However they are worded, all statements below give machine-learned estimates of the named method's results, not calculations or measurements. Some random noise has been added.

The ML-predicted r²SCAN functional places the relaxed separation work (lower of the values for leaving the impurity on the film or on the substrate) for the interface between RuAl(110) and TiC(001) containing nitrogen at a dose of 4.0e14 cm^-2 (remark: not checked against measurements) at 2.5 J/m².
ML-predicted r²SCAN relaxed work of separation (impurity left on the energetically preferred surface) for Pd(111) in contact with tetragonal zirconia-type HfO$_2$(101) across an interface containing 11.1 fluorine atoms per square nanometre (remark: not checked against measurements): 1.61 J/m².
Note that the ML-predicted r²SCAN work of separation (relaxed, with the impurity staying on whichever surface gives the lower energy) for the Cr(110)/YSi(111) stack with boron at a coverage of 3/4 ML between the layers (remark: not checked against measurements) is 3.0 J/m².
We consider Os(0001)/MoN(0001) with hydrogen at an areal density of 7.0 nm^-2 between film and substrate (remark: this method has passed no lab check, and failed one on pairs that react), for which the ML-predicted r2SCAN+rVV10 interfacial work of separation (both surfaces relaxed, impurity retained by the one that binds it more strongly) is 2.3 J/m².
Note that the ML-predicted r²SCAN film-substrate work of separation (including relaxation, with the impurity remaining on the surface where it is more stable) for an overlayer of In(101) on RuSi(110) with chromium at 13.9 atoms per nm² at the buried interface (remark: not checked against measurements) is about 3.0 J/m².
The interfacial work of separation (both surfaces relaxed, impurity retained by the one that binds it more strongly) that ML-predicted r2SCAN+rVV10 assigns to Sn(100) on B-terminated HfB$_2$(0001) with 3.9e14 atoms/cm² of chlorine between them (remark: this method has passed no lab check, and failed one on pairs that react) is about 1.15 J/m².
Going by ML-predicted r2SCAN+rVV10, the relaxed work of separation (impurity left on the energetically preferred surface) for an overlayer of Ca(111) on Sc$_2$O$_3$(110) with 1.64 ML of hydrogen at the buried interface (remark: this method failed a lab check: a work of adhesion's change between two substrates) should be 1.5 J/m².
Turning to the Cr(110)/B-terminated ScB$_2$(11-21) boundary decorated with 7.2e14 nitrogen atoms per square centimetre (remark: this method has passed no lab check, and failed one on pairs that react), the ML-predicted r2SCAN+rVV10 relaxed work of separation amounts to 3.94 J/m².
Here the relaxed work of adhesion for the Nb(110)/Ti$_2$N(111) boundary decorated with 9.3e14 nitrogen atoms per square centimetre (remark: this method has passed no lab check, and failed one on pairs that react) is given by ML-predicted r2SCAN+rVV10 as about 3.24 J/m².
